Learned estimates of DFT results for real and hypothetical materials (not simulated directly).

Q: What does ML-r2SCAN+rVV10 give for Hg3CdTe4 in I-42m?
A: The cohesive energy E_c is 2.0 eV per atom.